## NiTe$_2$/single-layer MoSSe (Se side down) contact
ML-r2SCAN+rVV10 results
unrelaxed work of separation: 0.30 J/m²

## TaS$_2$/single-layer PtTe$_2$ contact
ML-r2SCAN+rVV10 results
unrelaxed work of separation: 0.36 J/m²

## TaS$_2$/single-layer h-BN contact
ML-r2SCAN+rVV10 results
unrelaxed work of separation: 0.28 J/m²

## Mg (0001)/single-layer SnS contact
ML-r2SCAN+rVV10 results
unrelaxed work of separation: 0.54 J/m²